Estimates, from a fitted model

Each compound, then its ML-estimated thermal conductivity [W/(m K)]
Cu₆La₄Ca₂GeO₁₆, 2.11
NiTiS, 3.66
ScPSe4, 2.56
GeHgIn₂Se₅, 0.73
Co₂Ba₂NaGe₅HSe₁₅, 0.62
Al₂CdGeS₆, 1.49
Al₀.₉₃B₀.₀₇N, 19.2
Cu₀.₆₈Bi₀.₂₁Ag₀.₀₉InTe₂, 1.13
Hf8Nb4Co [P63/mmc], 8.1
Bi₂Cs₃I₆Br₃ [P3̄m1], 0.208
Co₃Zn₂Ge₂As₇, 4.04
NaVWO5 [P21/c], 3.28
Cd₂Si, 7.4
ZnSnP0.32As1.68, 2.48
InS₀.₀₁Te₀.₉₉, 0.88
MgCaGeO₄, 3.68
RbAsS2, 1.19
CsSi₂Br₈Cl, 0.456
LiP₂, 3.42
NaCl-type TmP, 9.6
Sn₀.₆₈Co₀.₃₂S₂, 3.40
TiRb₃Cs₂Ge₃Cl₁₅, 0.412
Cs₂SeS₄, 0.58
BaH₄TeO₆, 1.22
Ir₅Eu, 24.3
AsKS₂, 1.51
Cr0.05Al1.95BeO4, 23.8
YbPSe₄, 1.50
Sr₄.₉₁Nd₀.₀₉P₃O₁₂F, 1.69
La₀.₈Y₀.₂As, 1.97
Be₂CaSb₂, 7.3
LuNiP, 13.0